Estimates for ideal, clean interfaces

surrogate r2SCAN+rVV10 gives P4132 Nb3Al2C(100) on I4/mmm Hf3Te2(001) a work of separation per unit area of 1.3 J m⁻². surrogate r2SCAN+rVV10 gives a hexagonal YB2(11-20)/SnSe(111) [Cmcm] junction (remark: this method failed a lab check: work of separation) a work of separation per unit area of 2.1 J m⁻². surrogate r2SCAN+rVV10 predicts that P4/mmm K2PdCl4(001) on Fd-3m ZnAl2S4(100) has a work of separation per unit area of 0.3 J m⁻². surrogate r2SCAN+rVV10 gives Hf(0001) deposited on TaSi2(11−21) (remark: this method has passed no lab check, and failed one on pairs that react) an interface separation energy of 4.5 J m⁻².